| formula | symmetry | system | method | remark | result |
|---|---|---|---|---|---|
| Hf4Ga3 | P6/mmm | neutral vacancy on the Hf sublattice (VHf), Hf-rich | ML-DFT (r2SCAN) | - | energy of formation 2.70 eV |
| Hf7ZrVInO20 | I-4m2 | - | ML-hybrid DFT (HSE06) | - | estimated band gap 3.98 eV |
| Zn2SiS4 | P-42m | - | ML-r2SCAN+rVV10 | - | estimated band gap 3.01 eV |
| Ba3Na3Be2ZnAg3P6 | C2/c | interstitial P (P_i), in the growth that favours it most | ML-r2SCAN with HSE06 band edges | further charges may be stable | E_form (E_F at midgap) 1.35 eV |
| NdMoGe | I4_1md | - | ML-hybrid DFT (HSE06) | 4f levels left out | estimated band gap 0.00 eV |
| WB2 on top of c-BN(110) | - | - | ML-DFT (r2SCAN) | - | interface energy per unit area 4.21 J m-2 |
| non-crystalline Co–Al–B (46 at.% Co, 12 at.% Al and 42 at.% B) | - | - | ML-DFT (r2SCAN) | a learned potential made the glass; the modulus is about 15% above a fully relaxed glass's | Young modulus 218 GPa |
| Pt9In2Bi | P4/mmm | neutral vacancy on the In sublattice (VIn), In-rich | ML-DFT (r2SCAN) | - | energy of formation 2.69 eV |
| Y4In2CN | P-3m1 | (01-12) surface | ML-DFT (r2SCAN) | - | work function Φ 3.06 eV |
| non-crystalline SiScOx (Si:Sc = 97:3) | - | - | ML-DFT (r2SCAN) | a learned potential made the glass | formation energy per atom (ΔE_f) -2.93 eV/atom |
| SrMg2AuZn | R3m | - | ML-DFT (r2SCAN) | - | plasma frequency 5.36 eV |
| CsRb7Au8 | R-3m | Rb vacancy, in the growth that favours it most | ML-r2SCAN with HSE06 band edges | further charges may be stable | E_form (E_F at midgap) 0.94 eV |
| Mg3Sn2 | P4/mbm | (201) surface | an ML model of the study of adsorption in HSE06+D4 (starting from r2SCAN+rVV10's structures) | - | CO adsorption energy (HSE06+D4) -0.58 eV |
| La2Hf2O7(110) [Fd-3m]/MgTa2O6(100) [P4_2/mnm] junction | - | - | ML-r2SCAN+rVV10 | this method failed a lab check | work of separation per unit area 1.09 J m-2 |
| ErAs on top of AlGaN2(000-1) | - | - | ML-DFT (r2SCAN) | - | interface energy per unit area 1.62 J m-2 |
| DyPS4 | I4_1/acd | vanadium-on-Dy substitution | ML-hybrid DFT (HSE06) | further charges may be stable; 4f levels left out | trap level E_t − E_v (0/−) 1.61 eV |